Predictions of a model fitted to DFT for materials that may not exist (not simulated directly).

We ran ML-r²SCAN on monoclinic AuIr (space group C2/m) and found that its K0 is 215 GPa.

When tetragonal TiMgO3 (space group I4/mcm) is calculated with ML-r²SCAN (remark: without LO-TO splitting), the highest phonon wavenumber at q = 0 (without LO–TO splitting) is 801 1/cm.

We ran ML-r²SCAN on a neutral missing La atom in tetragonal La2CaO2 (space group I4_1/amd) (La-rich) and found that its defect formation energy is 1.64 eV.

We ran ML-r²SCAN on the (011) monoclinic BeNa2SiO4 surface (space group P2_1/c) and found that its surface energy σ is 0.78 J/m2.

We ran ML-r²SCAN on Ta4Au (space group I4/m) and found that its plasma energy is 4.56 eV.

When the interface of β-AlIn0.5Ga0.5O3 with β-(In0.25Ga0.75)2O3, pseudomorphic on β-AlIn0.5Ga0.5O3(−201) is calculated with an ML model of a dielectric-dependent hybrid with spin–orbit coupling (remark: this method failed a lab check), the valence band lineup (first layer measured from the second layer) is -0.13 eV.

We ran ML-r2SCAN+D3 on amorphous Sb12Ge18S70 (remark: a learned potential made the glass) and found that its formation energy per atom is -0.20 eV per atom.

When Zr5Te4 (110) (I4/m) covered by BeO (11-20) (P6_3mc) is calculated with ML-r2SCAN+rVV10 (remark: this method failed a lab check), the interface separation energy is 0.51 J/m2.

We ran ML-r2SCAN+rVV10 on a neutral missing Se atom in hexagonal MgSe (space group P6_3mc) (Se-rich) and found that its defect formation energy is 4.57 eV.

We ran ML-r2SCAN, quasi-harmonic to first order on cubic Ir4GaTe8 (space group F-43m) and found that its direction-averaged linear expansion coefficient αL(300 K) computed with the r2SCAN functional is 8.7 ppm/K.

When SrBe2N2 (space group I4/mcm) is calculated with ML-HSE06, the high-frequency dielectric constant ε∞ is 4.41.

When cubic CrTi3O (space group Pm-3m) is calculated with ML-r²SCAN, the shear elastic modulus is 83 GPa.

When monoclinic Mg6SbAsN2 (space group P2_1/c) is calculated with ML-r2SCAN+rVV10, the predicted bandgap energy is 1.52 eV.

When 72.6HfO2·22.1SiO2·5.3Ta2O5 glass is calculated with ML-r2SCAN+rVV10 (remark: a learned potential made the glass), the mass density (ρ) is 7.73 g/cc.

We ran ML-r²SCAN on the (111) cubic GaNaTe2 surface (space group Fd-3m) and found that its surface energy σ is 0.19 J/m2.

We ran ML-r²SCAN on a Sn3Pb gate electrode on a-HfO2, interfacial oxygen 7 nm⁻² (remark: a learned potential made the glass) and found that its W_sep (unrelaxed) is 2.73 J/m2.